ML estimates for known or invented materials (not simulated directly):

When V4CuSnN2 (space group P-6m2) is calculated with ML-r2SCAN, the R at the reflectance dip is 51.5 %.
When MnBe3 (space group P63/mmc, hexagonal) is calculated with ML-r2SCAN, the R at the reflectance dip is 43.8 %.
When SrPd4In2Zn (space group R-3m) is calculated with ML-r2SCAN, the R at the reflectance dip is 38.6 %.
We ran ML-r2SCAN on YZn5Ni2Rh2 (space group P-42m) and found that its R at the reflectance dip is 48.9 %.
When BiMgO4 (space group Pmmm, orthorhombic) is calculated with ML-r2SCAN, the R at the reflectance dip is 10.1 %.
We ran ML-r2SCAN on Zr6NiPt5 (space group Cmmm, orthorhombic) and found that its R at the reflectance dip is 35.4 %.
We ran ML-r2SCAN on Pd3ZnB (space group Cmmm, orthorhombic) and found that its R at the reflectance dip is 49.1 %.
When DyCu3Ga2 (space group P6/mmm, hexagonal) is calculated with ML-r2SCAN, the R at the reflectance dip is 43.8 %.
We ran ML-r2SCAN on Pd4CuInB (space group P4mm) and found that its R at the reflectance dip is 49.7 %.
We ran ML-r2SCAN on Y6VS5 (space group C2/m, monoclinic) and found that its R at the reflectance dip is 28.3 %.
We ran ML-r2SCAN on Ti6Ir2N (space group P21/c, monoclinic) and found that its R at the reflectance dip is 46.3 %.
We ran ML-r2SCAN on Cu2Co3Si (space group P63/mmc, hexagonal) and found that its R at the reflectance dip is 50.4 %.
When CaRuSn4 (space group Pmma, orthorhombic) is calculated with ML-r2SCAN, the R at the reflectance dip is 52.1 %.
When KMgAu2Zn2 (space group P-3m1, trigonal) is calculated with ML-r2SCAN, the R at the reflectance dip is 54.7 %.
When IrCuGe4 (space group Imm2, orthorhombic) is calculated with ML-r2SCAN, the R at the reflectance dip is 51.9 %.
When Y5Ga3Ag2Pt3Rh2 (space group C2/m) is calculated with ML-r2SCAN, the R at the reflectance dip is 43.7 %.